# Learned estimates of DFT results (not simulated directly)

ML-r²SCAN+rVV10 run on IrSCN (No. 62), (011)-oriented surface finished: ionization energy = 5.7 eV
ML-r2SCAN run on ZnAl3SiN5 (P2221), neutral N vacancy, N-rich finished: formation energy = 5.4 eV
ML-r²SCAN with HSE06 band edges run on AlAsO₄ (No. 2), Mg substituting for Al (remark: further charges may be stable) finished: transition level above valence band (0/-1) = 1.7 eV
ML-r²SCAN+rVV10 run on barium gallium arsenide (Ba₃GaAs₃) (No. 6), neutral missing Ga atom, Ga-rich finished: formation energy = 2.3 eV
ML-r2SCAN run on Tl₃Sb₃V₂S₈ (No. 5), (401̄)-oriented surface finished: surface energy = 0.2 J/m2
ML-r2SCAN run on 81SiO₂·7.1Bi₂O₃·7.1Li₂O·4.8Al₂O₃ glass (remark: a learned potential made the glass) finished: static dielectric constant = 6.0
ML-r²SCAN+rVV10 run on calcium zinc sulfide (CaZn₄S₅) (No. 156) (remark: without LO-TO splitting) finished: highest zone-center phonon frequency = 390 cm-1
ML-r2SCAN run on Cd₂SeTe(110)/Ni₂Si interface finished: interface energy = 1.5 J/m²
ML-HSE06 + spin-orbit coupling run on Si0.625Ge0.375/InP on InP(001) (remark: this method failed a lab check) finished: electron barrier from the first layer into the second = 0.3 eV
ML-r2SCAN run on scandium zirconium nitride (Sc₃ZrN₄) (No. 11) finished: phonon-limited resistivity at 300 K = 14 μΩ cm
ML-r2SCAN run on film of crystalline NiW on a-ZrO₂, with 4.5 O/nm² at the interface (remark: a learned potential made the glass) finished: unrelaxed work of separation = 3.1 J/m²
ML-r²SCAN with HSE06 band edges run on iridium phosphide (IrP₂) (No. 14), Br interstitial, in the growth that favours it most (remark: further charges may be stable) finished: formation energy with Fermi level in mid gap = 5.4 eV
an ML model of a dielectric-dependent hybrid + spin-orbit coupling run on β-Al₁.₂₅In₀.₅Ga₀.₂₅O₃/β-Al₁.₂₅Ga₀.₇₅O₃ heterojunction, (001) orientation, at the in-plane lattice constant of β-Ga₂O₃ (remark: this method failed a lab check) finished: hole barrier from the first layer into the second = 0.1 eV
ML-r²SCAN+rVV10 with HSE06 band edges run on P6₃/mmc Tl(0001)/I4/mmm Ba₂ZrO₄(001) stack (remark: this method failed a lab check) finished: electron barrier = 1.7 eV
ML-r2SCAN run on amorphous SiO₂/HfO₂ interface modified by an oxide layer of 50 at.% Pr and 50 at.% Ca on a cation basis (remark: a learned potential made the glass; this method failed a lab check; the HfO2 is largely crystalline) finished: threshold shift = -0.79 V
ML-r2SCAN run on N-terminated diamond(100)/ZrNi₂Ga interface finished: interface energy = 2.3 J/m²
ML-r2SCAN run on intermetallic LiCo (No. 221) finished: formation energy = 0.3 eV/atom
an ML model of a dielectric-dependent hybrid + spin-orbit coupling run on β-Al₁.₅In₀.₂₅Ga₀.₂₅O₃/β-Al₀.₂₅In₀.₅Ga₁.₂₅O₃ heterojunction, (2̄01) orientation, at the in-plane lattice constant of β-Al₀.₂₅In₀.₅Ga₁.₂₅O₃ (remark: this method failed a lab check) finished: hole barrier from the first layer into the second = -0.5 eV
ML-r²SCAN+rVV10 run on 55.8SiO₂·16.3Ta₂O₅·27.9HfO₂ glass (remark: a learned potential made the glass) finished: formation energy = -3.1 eV/atom
ML-HSE06 run on Zn2OSe (P-4m2), (001) surface, from the bulk band edges finished: ionization energy = 5.9 eV
ML-r²SCAN+rVV10 with HSE06 band edges run on P4₂/mnm MgF₂(101)/P6₃/mmc BaAgP(101̄0) finished: valence offset (film less substrate) = -6.7 eV
ML-r²SCAN+rVV10 run on Sn₂₂Ge₇₈ glass (remark: a learned potential made the glass) finished: formation energy = 0.2 eV/atom
ML-r2SCAN run on Ba12Al3Ga9Cu8Rh4 (I4/mmm) finished: plasma frequency = 2.1 eV
ML-r²SCAN+U run on VNi₃SbPO₁₀ (No. 163), at 300 K finished: isotopically pure lattice thermal conductivity = 8 W/(m K)
ML-r2SCAN run on manganese rhodium phosphide (MnRhP) (No. 189) finished: plasma frequency = 2.4 eV
ML-r²SCAN+U run on Cs₄U₂IBr₃Cl₈ (No. 2) finished: hole mass = 22 m_e
ML-PBEsol run on Hf12Mo3N5 (R-3m) finished: shear modulus = 94 GPa
ML-r2SCAN run on Ca dissolved in Ni at 700 K finished: free energy of segregation to grain boundaries = -1.6 eV
ML-r2SCAN run on sodium thallium barium oxide (NaTlBaO₃) (No. 9), (110)-oriented surface finished: surface energy = 0.6 J/m2
ML-r²SCANh run on ZrZn₁₃In₃AsS₁₈ (No. 164) finished: static dielectric constant = 11
ML-r2SCAN run on Ta₁₄Al₁₃B₇₃ glass (remark: a learned potential made the glass) finished: formation energy = -0.1 eV/atom
ML-r2SCAN run on barium copper antimonide (BaCu₂Sb₂) (No. 139) finished: predicted band gap = 0.0 eV